LiGeSe2 (C2/m), (131) surface
functional: ML-r2SCAN meta-GGA
ionization potential: 5.48 eV

GeSe$_{2}$O$_{6}$ (Pa$\bar{3}$), (110) surface plane
functional: ML-r2SCAN meta-GGA
ionization potential: 7.62 eV

Li3PaSe4 (C2/c), (11-1) surface
functional: ML-r2SCAN+rVV10
ionization potential: 5.63 eV

Cu2GeMoO6 (Ima2), (110) surface
functional: ML-r2SCAN meta-GGA
ionization potential: 5.68 eV

Ta$_{3}$GdYb$_{2}$O$_{9}$ (P2$_{1}$), (101) surface plane
functional: ML-r2SCAN+rVV10
ionization potential: 2.91 eV

Ga$_{2}$SiS$_{5}$ (I$\bar{4}$2d), (110) surface plane
functional: ML-r2SCAN+rVV10
ionization potential: 6.57 eV

HgAg$_{2}$SiS$_{2}$Se$_{2}$ (C2), (100) surface plane
functional: ML-r2SCAN+rVV10
ionization potential: 5.25 eV

SrHgMg$_{2}$S$_{4}$ (I$\bar{4}$2m), (001) surface plane
functional: ML-r2SCAN meta-GGA
ionization potential: 6.32 eV

TlSbS$_{3}$ (P2$_{1}$/m), (201) surface plane
functional: ML-r2SCAN+D4
ionization potential: 5.48 eV

K$_{2}$C$_{2}$S$_{5}$ (P$\bar{1}$), (101) surface plane
functional: ML-r2SCAN meta-GGA
ionization potential: 5.27 eV

Zn2Hg2AsSe2I (P-1), (011) surface
functional: ML-r2SCAN meta-GGA
ionization potential: 5.80 eV

SnTe$_{2}$O$_{6}$ (C2/m), (001) surface plane
functional: ML-r2SCAN+U+rVV10
ionization potential: 6.18 eV

Fe$_{3}$BaRb$_{2}$O$_{7}$ (P$\bar{3}$m1), (0001) surface plane
functional: ML-DFT-LDA
ionization potential: 3.29 eV

CdHg$_{2}$S$_{3}$ (Cmc2$_{1}$), (100) surface plane
functional: ML-r2SCAN+rVV10
ionization potential: 5.93 eV

AgHCl$_{2}$ (P4/mbm), (001) surface plane
functional: ML-r2SCAN meta-GGA
ionization potential: 6.64 eV

Au$_{2}$InTl$_{3}$Y$_{2}$S$_{6}$ (P6$_{3}$), (11$\bar{2}$2) surface plane
functional: ML-r2SCAN+rVV10
ionization potential: 4.93 eV